{"compound": "Nb7Cr4Ag7As2Pd7O39", "space_group": "Imma, orthorhombic", "method": "ML-r2SCAN meta-GGA", "mean lattice thermal conductivity with one isotope of each element at 300 K by the Boltzmann equation in r2SCAN [W/(m K)]": 2.3}
{"compound": "RuAl/4H-SiC(0001) contact", "method": "ML-r2SCAN with HSE06 band edges", "remark": "this method failed a lab check", "electron barrier [eV]": 1.6}
{"compound": "YNi on InAlAs2(001)", "method": "ML-r2SCAN with HSE06 band edges", "remark": "this method failed a lab check", "electron barrier [eV]": 0.2}
{"compound": "Cu3(AsS4)2", "space_group": "P21/c", "system": "(010) surface, from the bulk band edges", "method": "ML-HSE06 hybrid DFT", "ionization potential [eV]": 6.3}
{"compound": "intermetallic Au2Al3", "space_group": "I4/mmm, tetragonal", "system": "(001)-oriented surface", "method": "ML-r2SCAN meta-GGA", "surface energy [J/m2]": 1.1}
{"compound": "La(111)–IrSi(011) interface", "method": "ML-r2SCAN+rVV10", "remark": "this method failed a lab check", "work of separation [J/m²]": 3.5}
{"compound": "junction between Ge and Ge0.9375Si0.0625, (110) orientation, at the in-plane lattice constant of GaAs", "method": "ML-HSE06+SOC", "remark": "this method failed a lab check", "hole barrier from the first layer into the second [eV]": 0.0}
{"compound": "strontium magnesium vanadium oxide (Sr3Mg5V2O11)", "space_group": "Cm, monoclinic", "system": "Ho_Sr", "method": "ML-HSE06 hybrid DFT", "remark": "further charges may be stable; 4f levels left out", "transition level above valence band (+1/0) [eV]": 2.4}
{"compound": "Ta(110)–Si-terminated La2SiO5(010) interface", "method": "ML-r2SCAN+rVV10 with HSE06 band edges", "electron barrier [eV]": 1.7}
{"compound": "CaGaTiN3", "space_group": "Cc", "system": "(13-3) surface, from the bulk band edges", "method": "ML-r2SCAN meta-GGA", "ionization potential [eV]": 4.6}
{"compound": "a-Bi0.47Ti0.44Nb0.09O1.81", "method": "ML-r2SCAN with HSE06's shift", "remark": "a learned potential made the glass; this method failed a lab check", "predicted Tauc gap [eV]": 3.7}
{"compound": "cesium beryllium fluoride (CsBeF3)", "space_group": "P212121, orthorhombic", "method": "ML-r2SCAN meta-GGA", "electron effective mass [m_e]": 0.5}